{"compound": "boron phosphide (110) covered by PdCoO2(01-12)", "method": "ML-r2SCAN+rVV10", "remark": "this method failed a lab check", "interface separation energy [J/m2]": 1.90}
{"compound": "carbon (C)", "space_group": "P6_3/mmc", "system": "S in dilute solid solution", "method": "ML-r2SCAN+rVV10", "enthalpy of solution from the pure element [eV]": 4.54}